Machine-learning estimates, not calculations

crystal  symmetry  case  theory  result
4H-SiC  -  Pt on C's site next to interstitial C  estimated HSE06  binding energy (Fermi level at the conduction band's bottom) 1.55 eV
monoclinic HfO2  -  nearest-neighbour pair of one Co atom in an interstitial position and Ba at a site normally held by Hf  surrogate HSE06  equilibrium binding energy at mid-gap 1.26 eV
β-Ga2O3  -  complex of N in place of one O atom and a Ni_i interstitial  ML-HSE06  binding energy for E_F pinned at the host's own trapped hole's level -2.85 eV
baddeleyite (ZrO2)  -  interstitial N next to interstitial O  surrogate HSE06  binding energy (positive if they attract) (between neutral defects) 1.22 eV
theta-Al2O3  C2/m  nearest-neighbor pair of an extra, interstitial Be atom and Si on the Al site  ML-HSE06  binding energy of the neutral pair 0.77 eV